Learned estimates of DFT results for materials that may not exist (not calculations).

Formula	Functional	Remark	Result
gallium phosphide/In0.5Al0.5P, pseudomorphic on GaP(001)	ML-HSE06 + spin-orbit coupling	this method failed a lab check	electron barrier from the first layer into the second -0.42 eV
NASICON-type Zr2Na4Ge3O12	ML-DFT-r2SCAN	-	electronic permittivity by r2SCAN 3.12